Compound; Space group; Theory; Bulk modulus [GPa]
Ti3Nb8V8CrO22; P21/c; ML-r2SCAN+U; 205
Mg2MoIn2; #127; ML-r²SCAN; 69